# Surrogate-model predictions for materials that may not exist (not simulated directly)

fcc In, single platinum impurity atom; ML-DFT-r2SCAN; heat of solution from its element: -0.5 eV
amorphous LaAlPOx (La:Al:P = 51:41:8); ML-r2SCAN+rVV10 (remark: a learned potential made the glass); density: 4.9 g/cm³